Estimates, from a fitted model

# ML-estimated volume per atom [Å³]; ML-estimated bulk modulus [gigapascals]; ML-estimated formation enthalpy [eV/atom]
Rb<sub>1.92</sub>K<sub>0.08</sub>TcF<sub>6</sub> 16.38, 26, -2.8
Na<sub>2</sub>TiCO<sub>5</sub> 12.12, 58, -2.4
Na<sub>2</sub>BeGeO<sub>4</sub> 11.30, 90, -2.4
Na<sub>3</sub>ZnSbTe<sub>4</sub> 30.7, 21, -0.67
Li<sub>2</sub>Re<sub>3</sub>S<sub>6</sub> 17.76, 74, -0.80
SrFe<sub>0.9</sub>V<sub>0.1</sub>HfHO<sub>5</sub> 11.58, 120, -2.7
LaH<sub>10</sub>C<sub>2</sub>Cl<sub>3</sub>O<sub>3</sub> 12.20, 20, -1.1
Pd14Pt3Pb2 15.42, 180, -0.15